Estimates, from a fitted model

Columns: ML-estimated formation enthalpy [eV/atom]; ML-estimated bulk modulus K [gigapascals]; ML-estimated highest optical mode frequency [cm⁻¹]; ML-estimated nanoindentation hardness [GPa]
Li2Ti | 0.06 27.8 383 0.62
NaLuF4 | -3.97 77 446 1.94
HoSc2 | -0.12 50 202 0.74
Fe2Ge2Sc | -0.49 123 324 5.6
Ga2Sn2O7 | -2.04 202 849 12.3
BrH4In(ZnO4)2 | -1.14 46.7 2123 2.66
Ta6B5P5 | -0.83 242 675 16.8
LaO2 | -3.27 146 689 6.3
Zr6C5 | -1.04 199 629 16.5
Fe0.9384Hg0.0816Se | -0.35 32.8 281 1.91
Cl2O3 | 0.01 12.1 1032 1.00
CaTe0.81Mo0.19O4 | -2.18 94 843 3.91
Cs2AgICl2 | -1.61 15.7 201 0.476
O3Y4 | -2.71 118 433 6.4
O2Ni | -0.77 75 653 10.9
AgSe (C2/m, no. 12) | -0.10 40.3 203 0.484
Cd2P | -0.14 63 238 1.72
Er0.8832Pr0.0768As | -1.59 87 205 5.3
B4O5 | -2.50 48.6 1547 15.8
Rb4CrSe2Br12Cl3 | -1.08 11.9 301 0.66
Cs8Ge44 | -0.10 51 249 3.17
BiGa2Se4 | -0.61 26.7 286 1.85
MnTi6O13 | -3.17 189 817 8.5
Ga3O2F5 | -2.73 101 744 7.2
NiGeO3 | -1.72 203 744 9.3
In0.93Sc0.07N | -0.22 129 623 8.4
LaZnSe3 | -1.53 59 237 2.29
Ba3Zr3GaClO10 | -3.40 124 775 8.1
SiIn | 0.08 59 330 3.23
Sr10Ca2La3H3S18 | -2.13 52 740 2.81
Ta2Zr | -0.05 143 212 4.00
AsPOSe3 | -0.48 14.9 869 1.24